Machine-learning estimates for real and hypothetical materials.

[ML-r²SCAN with HSE06 band edges] AlSb(001)–ZrCr₂ interface (remark: this method failed a lab check): electron injection barrier = 0.90 eV
[ML-HSE06] CuBSe₂ in Pna2₁, N_Se (remark: further charges may be stable): E(0/-) - E_VBM = 0.05 eV
[ML-r²SCAN+rVV10] BCNH glass (atomic ratio B:C:N:H = 29:4:30:37, ρ = 1.964 g/cm³) (remark: a learned potential made the glass): tensile modulus = 130 GPa
[ML-r²SCAN+rVV10] hexagonal KSnAs(101̄0) grown on tetragonal BaO₂(001) (remark: this method failed a lab check): interface separation energy = 0.46 J/m^2
[ML-HSE06] fersmite (calcium metaniobate), (010) facet, from the bulk band edges: IP = 8.67 eV
[ML-r2SCAN] tungsten in Pm3̄n, Be as a dilute alloying solute: heat of solution with respect to the pure elemental solute = 0.45 eV
[ML-r2SCAN] amorphous Al77Ta13Si10 oxide (remark: a learned potential made the glass): predicted bandgap energy with band tails included = 4.01 eV
[ML-RPBE] Zn₂Ni₄Ge₅ in R3̄m, (0001) facet: hydrogen adsorption energy calculated with the RPBE functional = 0.18 eV
[ML-r2SCAN] WPd₄Mo₃Mg₄Se₂₄ in P312: predicted VBM–CBM gap = 0.38 eV
[ML-r2SCAN] Cr₂GeB₂ in Cmmm: predicted VBM–CBM gap = 0.00 eV
[ML-r²SCAN with HSE06 band edges] diamond(100)–Yb interface (remark: this method failed a lab check): electron injection barrier = 4.45 eV
[ML-r2SCAN] MnGa2Se3S in P1: hole mass = 1.69 m_e
[ML-r2SCAN] β-Ga₂O₃(100)–TaV₂ interface: interfacial energy = -1.38 J/m^2
[ML-r2SCAN] Rh₇Ru₁₅Sc₁₈Zr₂ in Cmcm: Drude plasma frequency = 4.99 eV
[ML-PBEsol] Cs2RbAgWSeS4 in P21/m: bulk modulus B_0 = 12.3 GPa
[ML-r2SCAN] Hf₂LiNaCs₂S₆ in C2: bulk modulus B_0 = 39.3 GPa
[ML-r²SCAN+rVV10 with HSE06 band edges] nickel dioxide in P3̄m1, N_O (remark: further charges may be stable): E(0/-) - E_VBM = 1.59 eV
[ML-r2SCAN] α-Ga₂O₃(0001)–NiAl interface: interfacial energy = -1.99 J/m^2
[ML-r²SCAN+U] Ba2Er4CoCuO10 in Pnma: formation enthalpy = -3.18 eV atom⁻¹
[ML-HSE06 + spin-orbit coupling] In0.8125Ga0.1875P/In0.6875Ga0.3125As on InP(001) (remark: this method failed a lab check): conduction band lineup (In₀.₆₈₇₅Ga₀.₃₁₂₅As measured from In₀.₈₁₂₅Ga₀.₁₈₇₅P) = -0.46 eV
[ML-r2SCAN] Fe2P in I4/mcm, (332) surface: work function Φ = 4.55 eV
[ML-RPBE] MoBiAg₃In₁₃Ba₃ in Pnma, (210) facet: sulfur adsorption energy calculated with the RPBE functional = -1.30 eV
[ML-r²SCAN with HSE06's shift] Ti₀.₅₁Y₀.₂₅Hf₀.₂₄Ox glass (remark: a learned potential made the glass; this method failed a lab check): predicted optical band gap (Tauc) = 4.28 eV
[ML-r²SCAN+rVV10 with HSE06 band edges] CuAu(101) coating on GaPO₄(011̄2): electron injection barrier = 2.67 eV